Predictions of a model fitted to DFT for known or invented materials:

ordered Pb2CI0.8Cl1.2O3 in P4/mmm, No. 123 / ML-DFT-r2SCAN (remark: without LO-TO splitting) / highest Γ-point phonon frequency: 1788 1/cm
amorphous Zn0.84Mg0.08Al0.08O1.04 / ML-DFT-r2SCAN (remark: a learned potential made the glass) / static relative permittivity εr: 11.4
Mg2Sc2InTe6 in P1, (001) surface / ML-r2SCAN+rVV10 / specific surface energy: 0.36 J/m2
PaHfMoO6 in P-31c, No. 163 / ML-r2SCAN+U and HSE06 / ε∞: 4.82